Approximate values from a learned model for possibly hypothetical materials (not calculations):

orthorhombic zinc silicon nitride (ZnSiN2) [Pna21, #33]; ML-HSE06 (remark: without LO-TO splitting); maximum zone-center phonon frequency (no LO-TO splitting): 942 cm-1
monoclinic Al2AsMgO2SbSr [P21/c, #14]; ML-HSEsol (remark: without LO-TO splitting); maximum zone-center phonon frequency (no LO-TO splitting): 707 cm-1
hexagonal AsN3Sr6 [P63/mmc, #194]; ML-r²SCAN+rVV10 (remark: without LO-TO splitting); maximum zone-center phonon frequency (no LO-TO splitting): 464 cm-1
ScReO4 [P21/c]; ML-PBEsol+U (remark: without LO-TO splitting); maximum zone-center phonon frequency (no LO-TO splitting): 789 cm-1
tetragonal BO6Ta2 [P42/mnm, #136]; ML-r2SCAN (remark: without LO-TO splitting); maximum zone-center phonon frequency (no LO-TO splitting): 1026 cm-1
tetragonal CoSe4Tl2 [I-4, #82]; ML-r2SCAN (remark: without LO-TO splitting); maximum zone-center phonon frequency (no LO-TO splitting): 227 cm-1
Y3Ga5GeO14 [P321]; ML-r2SCAN (remark: without LO-TO splitting); maximum zone-center phonon frequency (no LO-TO splitting): 781 cm-1
cubic osmium monosilicide (OsSi) [P213, #198]; ML-r2SCAN (remark: without LO-TO splitting); maximum zone-center phonon frequency (no LO-TO splitting): 483 cm-1